## Zr3IrTe in Cmcm
ML-r2SCAN results
imaginary dielectric function ε_2 (interband only) at 5 eV: 11

## Cu4Zn3Au2 in R-3m
ML-r2SCAN results
imaginary dielectric function ε_2 (interband only) at 5 eV: 5.2

## PdRh5Se8 in F-43m
ML-r2SCAN results
imaginary dielectric function ε_2 (interband only) at 5 eV: 5.2

## NbMnCo in Imma
ML-r2SCAN results
imaginary dielectric function ε_2 (interband only) at 5 eV: 11

## Mg5Pd4Ga in P4/mmm
ML-r2SCAN results
imaginary dielectric function ε_2 (interband only) at 5 eV: 3.9

## Sm6Os5Be7 in P63/mcm
ML-r2SCAN results
imaginary dielectric function ε_2 (interband only) at 5 eV: 7.1

## ZnAsB in Cm
ML-r2SCAN+rVV10 results
imaginary dielectric function ε_2 (interband only) at 5 eV: 12

## CuCrSe4 in P21/c
ML-r2SCAN results
imaginary dielectric function ε_2 (interband only) at 5 eV: 7.4

## Ca2NiTi in Pmma
ML-r2SCAN+rVV10 results
imaginary dielectric function ε_2 (interband only) at 5 eV: 3.6

## YRh2PtPd in P4/mmm
ML-r2SCAN results
imaginary dielectric function ε_2 (interband only) at 5 eV: 8.4

## Ba2MgIn in P4/mmm
ML-r2SCAN results
imaginary dielectric function ε_2 (interband only) at 5 eV: 2.8

## Fe5In2 in I4/mmm
ML-r2SCAN results
imaginary dielectric function ε_2 (interband only) at 5 eV: 7.1

## Sr3AuAl3Ge2 in P-62m
ML-r2SCAN results
imaginary dielectric function ε_2 (interband only) at 5 eV: 5.0

## Ta8V12Cr15Ni5 in R3
ML-r2SCAN results
imaginary dielectric function ε_2 (interband only) at 5 eV: 12

## HfSnSe4 in P2/m
ML-r2SCAN+rVV10 results
imaginary dielectric function ε_2 (interband only) at 5 eV: 10

## LaCu2O5 in Immm
ML-r2SCAN results
imaginary dielectric function ε_2 (interband only) at 5 eV: 2.2